Predictions of a model fitted to DFT for known or invented materials (not simulated directly)

When Bi2PtO4 (P4/ncc) is calculated with ML-r2SCAN meta-GGA, the mean lattice thermal conductivity with one isotope of each element at 300 K by the Boltzmann equation in r2SCAN is 5.1 W/(m K).
We ran ML-r2SCAN meta-GGA on K3NpMo2O10 (P-1, #2) and found that its bulk modulus is 28.8 GPa.
We ran ML-HSE06 on a learned potential's paths on Pd vacancy hopping in BaZr3PdRhO8 (P1, #1) (ion charge: 2, path: the easiest) and found that its migration barrier is 1.82 eV.
When amorphous Er0.6Ga0.4O1.5 on GaN is calculated with ML-r2SCAN with hybrid band edges (remark: a learned potential made the glass; this method failed a lab check; 4f levels left out), the electron barrier is 1.05 eV.
When La2O2Se (0001) [P-3m1] covered by BaF2 (111) [Fm-3m] is calculated with ML-r2SCAN+rVV10 (remark: this method failed a lab check), the work of separation is 0.92 J/m².
We ran ML-HSE06 hybrid DFT on a (001)-oriented surface of Ba3In2As4 (C2/c, #15) (from the bulk band edges) and found that its ionization potential is 3.69 eV.
We ran ML-DD-RSH-CAM on a S vacancy (VS) in PbHg2S4 (Fddd, #70) (remark: further charges may be stable) and found that its transition level above valence band (0/-1) is 1.47 eV.
When an In-on-Ge antisite (InGe) in In2Ge2O7 (Fd-3m, #227) (under the most favorable growth conditions for the defect) is calculated with ML-r2SCAN with HSE06 band edges (remark: further charges may be stable), the formation energy with Fermi level in mid gap is 2.85 eV.